Estimates, from a fitted model

Columns: ML-estimated lattice thermal conductivity [W/m·K]; ML-estimated highest zone-center phonon frequency [cm^-1]; ML-estimated Debye temperature θ_D [K]
GaGeTe3: 1.4 300 180
BaSn2As2: 2.1 193 230
SrTl5Te: 0.58 116 110
RuGe0.1Sb2Te0.9: 1.3 235 240
P3Ru (No. 136): 24 517 570
BiAuS2 (No. 225): 1.1 275 160
Ca3GaAs3: 1.7 278 300
CaNi1.92Pd0.05As2: 3.7 253 320
Rh3Sr2S2: 3.6 326 280
CsHoGeMoSe6: 0.71 331 170
Li4Hg5Te6Se: 0.37 299 150
ZrScBi: 6.4 219 220
Nb0.86CoSb0.9Ge0.1: 3.7 288 360
K3Pr3Se16P4: 0.59 432 180
Ni4O8Pr: 10 651 440
PrNi2As2: 3.9 262 310
Ni0.995Rh0.005Sb2: 5.0 242 270
NiSb6Mo: 2.0 250 250
C2/m Nb0.75Pd0.25P2: 10 481 520
TaCuSi: 8 447 410
CuSb2: 2.4 187 240
Na3Sr3Cd6InSb8: 0.55 179 180
Sr0.94Ru3.2Co0.8Sb12.08: 1.6 244 270
RuGe0.53Sb2Te0.47: 2.0 255 260
NbAlFe2: 22 354 580
GdCuRh4: 5.5 271 300
TaNiGe: 5.5 294 340
Ca2LaZn4Bi7: 1.0 186 160
K2ZnSnTe4: 0.58 210 150
FeRhSb6: 2.8 249 260
VOs0.088Fe1.012Sb: 9 294 340
CuAl0.2Ga0.8SnS4: 4.8 423 290